Predictions of a model fitted to DFT for known or invented materials (not calculations):

| Crystal | Symmetry | Theory | Mean electron effective mass [m_e] |
|---|---|---|---|
| CsHBr2 | I4/mcm, No. 140 | ML-DFT (r2SCAN) | 0.39 |